| formula | space group | case | method | remark | result |
|---|---|---|---|---|---|
| MnTiVSe4 | Cm | - | ML-r2SCAN shifted to the HSE06 gap | - | energy at which direct absorption first reaches 10 per micrometre 1.17 eV |
| Sc2TeSe2 | Immm | N on Te's site | ML-r2SCAN+rVV10 with HSE06 band edges | further charges may be stable | (0/-) defect level below the bottom of the conduction band 1.34 eV |